Crystal & Space group & Functional & Phonon-limited resistivity at 300 K [μΩ cm] \\
\hline
Pr$_3$Al$_9$CrIr$_3$Pd$_6$ & #191 & ML-r2SCAN & 37 \\
Ba2PdZn & R3m & ML-r2SCAN & 38 \\
La4Ag5Sn3Te4 & Cmmm & ML-r2SCAN & 54 \\
GeAu & #51 & ML-PBEsol & 29 \\
YScZr2P4 & P2/m & ML-PBEsol & 16 \\
Sn$_3$S$_2$ & #166 & ML-r2SCAN & 56 \\
RuIr$_2$O$_7$ & #18 & ML-r2SCAN & 51 \\
TaMnFeGa & #216 & ML-r2SCAN & 58 \\
Ta$_5$N$_6$ & #193 & ML-r2SCAN & 133 \\
YPd & #63 & ML-r2SCAN & 15 \\
C2NPb & P6_3/mmc & ML-r2SCAN & 21 \\
Hf$_2$NbWC$_4$ & #194 & ML-PBEsol & 51 \\
BaIrGe & #198 & ML-PBEsol + SOC & 74 \\
La$_4$Ni$_4$AsPO$_6$ & #1 & ML-r2SCAN & 71 \\
BiY$_3$Te$_2$ & #166 & ML-r2SCAN & 32 \\
UGe & #63 & ML-r2SCAN & 77 \\